Output of a DFT surrogate for materials that may not exist (not calculations):

## monoclinic Na4SrPbO4(001) slab (space group C2/c), from the bulk band edges
ML-HSE results
ionization energy: 3.6 eV

## P21/m TaSe3(10-1) on R-3c AlF3(01-12)
ML-r2SCAN+rVV10 results
remark: this method failed a lab check
work of separation: 0.2 J/m2